Surrogate-model predictions

Crystal, Space group, System, Method, Result
bixbyite Sc2O3, -, boron replacing a scandium atom paired with a nickel interstitial, surrogate HSE06, association energy for B_Sc(0) + Ni_i(+3) → B_Sc–Ni_i(+3) 1.64 eV
"Hf0.5Zr0.5O2 in hafnia's polar orthorhombic form, with Hf and Zr in alternate (001) planes", -, Zr vacancy beside a La_Zr substitution, surrogate HSE06, binding energy (positive if they attract) (Fermi level at the conduction band's bottom) -0.14 eV
wurtzite AlN, -, substitutional Mo on the Al site as a nearest neighbour of substitutional Ca on the Al site, ML-predicted HSE06, binding energy (positive if they attract) (Ca_Al(-1) + Mo_Al(-1) → Ca_Al–Mo_Al(-2)) -0.27 eV
diamond cubic Si, Fd-3m, Co interstitial and the Mn interstitial on neighbouring sites, estimated HSE06, binding energy (Fermi level at the valence band's top) -0.34 eV
α-GaN, -, complex of Li at a Ga site and Nb at a Ga site, estimated HSE06, binding energy when E_F lies at the valence band's top 0.8 eV
β-Si3N4, -, complex of substitutional Hf on the Si sublattice and I replacing a N atom, surrogate HSE06, binding energy (positive if they attract) (between neutral defects) 1.24 eV
diamond-cubic Ge, Fd-3m, Fe in place of one Ge atom beside a Bi atom occupying a Ge site, estimated HSE06, binding energy of the pair in charge state +1 0.22 eV
polar orthorhombic HfO2, -, complex of Mg in place of one Hf atom and a F_i interstitial, ML-HSE06, E_B (neutral) 0.56 eV
β-Ga2O3, -, Ca-on-Ga substitution paired with a single Mg atom replacing Ga at nearest-neighbour distance, ML-estimated HSE06, pair binding energy at total charge -1 0.22 eV
zinc-blende GaP, F-43m, N substituting for P adjacent to the Zr_Ga substitutional defect, estimated HSE06, complex binding energy for total charge -1 0.68 eV
alpha-quartz SiO2, P3221, "beryllium replacing a silicon atom next to an extra, interstitial fluorine atom", ML-HSE06, binding energy (positive if they attract) (Fermi level at the valence band's top) 1.44 eV
α-Al2O3, -, Ge on Al's site next to interstitial Li, ML-estimated HSE06, binding energy of the -2 complex 2.01 eV
molybdenite (MoS2), P63/mmc, C_Mo substitutional defect with the H interstitial as its nearest neighbour, surrogate HSE06, binding energy at E_F = the valence band's top 1.26 eV
rutile GeO2, P42/mnm, Cr interstitial adjacent to one H atom in an interstitial position, estimated HSE06, binding energy of the pair in charge state +3 -0.38 eV
InGaZnO4, P2/m, "complex of a silver atom occupying an indium site and nitrogen substituting for oxygen, an ordered alloy", ML-predicted HSE06, neutral-state association energy 1.57 eV
bixbyite In2O3, -, Ca_In substitution beside Ca on the In site, ML-HSE06, binding energy in the neutral charge state 0.9 eV
ZrSiO4, I41/amd, nearest-neighbour configuration of Sn at a site normally held by Zr and one Al atom in place of a host Si atom, ML-estimated HSE06, fixed-charge binding energy for Al_Si(+1) + Sn_Zr(0) → Al_Si–Sn_Zr(+1) 0.25 eV
zinc-blende ZnS, F-43m, Nb on the Zn site paired with Ta on the Zn site, ML-predicted HSE06, defect-pair binding energy for Nb_Zn(0) + Ta_Zn(+1) → Nb_Zn–Ta_Zn(+1) 0.23 eV
wurtzite ZnO, P63mc, Sr_Zn-O_i complex, ML-predicted HSE06, binding energy in the neutral charge state 0.21 eV
rhombohedral LaAlO3, R-3c, 1NN complex of Be occupying one Al site with F on the O sublattice, ML-HSE06, binding energy of the complex formed via Be_Al(+1) + F_O(+1) → Be_Al–F_O(+2) 0.23 eV
cubic BN, -, nearest-neighbor pair of a Mg atom occupying a B site and C on the B site, estimated HSE06, energy gain upon C_B(-1) + Mg_B(-1) → C_B–Mg_B(-2) 0.34 eV
monoclinic ZrO2, -, nearest-neighbor pair of a manganese atom at an interstitial site and tungsten at a zirconium site, ML-HSE06, energy released by the reaction W_Zr(0) + Mn_i(-1) → W_Zr–Mn_i(-1) 0.72 eV
zinc-blende GaAs, -, nearest-neighbor pair of interstitial Cl and Si at a Ga site, ML-estimated HSE06, charge-conserving binding energy for Si_Ga(+1) + Cl_i(+1) → Si_Ga–Cl_i(+2) -0.08 eV
"SiGe, ordered as zinc blende (the real alloy is random)", -, complex of an As atom occupying a Si site and a F_Si substitution, ML-estimated HSE06, binding energy when E_F lies at the valence band's top -0.21 eV